# Machine-learning estimates for known or invented materials (not calculations)

| formula | space group | system | functional | remark | result |
|---|---|---|---|---|---|
| a-Ti$_{0.79}$La$_{0.16}$B$_{0.05}$O$_{0.6}$N$_{0.863}$ | - | - | ML-r²SCAN+rVV10 | a learned potential made the glass | Young's modulus 139 GPa |
| Pt$_{3}$Ge$_{2}$(001)/trigonal SiO$_{2}$(01-11) junction | - | - | ML-r²SCAN+rVV10 | this method failed a lab check | work of separation 1.17 J/m² |
| cubic Hf$_{4}$Pt$_{4}$InSn$_{3}$ | P-43m, #215 | - | ML-DFT (r2SCAN) | - | energy of formation -1.00 eV per atom |
| orthorhombic iodine | Cmce, #64 | (100) surface plane | ML-r²SCAN+rVV10 | - | ionization potential 6.14 eV |
| tetragonal LiNdTiO$_{4}$ | P4/nmm, #129 | - | ML-r²SCANh | without LO-TO splitting | top optical phonon 867 cm⁻¹ |
| monoclinic TiWB | C2/m, #12 | (100) surface plane | ML-DFT (r2SCAN) | - | surface energy 3.32 J/m² |
| triclinic BaMgSn$_{2}$Se$_{6}$ | P-1, #2 | $\mathrm{Al_{Sn}}$ defect, growth conditions giving the lowest defect formation energy | ML-r²SCAN with HSE06 band edges | further charges may be stable | formation energy with Fermi level in mid gap 0.35 eV |
| tetragonal ErPt$_{5}$Si$_{2}$ | I4/mmm, #139 | (114) surface plane | ML-DFT (r2SCAN) | - | work function 4.79 eV |